Estimated by a model fitted to DFT

According to ML-predicted HSE06, Br on the O sublattice as a nearest neighbour of the H interstitial in monoclinic HfO2 has a binding energy (positive if they attract) (Br_O(-1) + H_i(-1) → Br_O–H_i(-2)) of 0.29 eV.